Estimates for ideal, clean interfaces

ML-r²SCAN+rVV10 run on Pnma Cr3C(010) on P6/mmm LaCu2(0001) finished: work of separation = 4.1 J/m2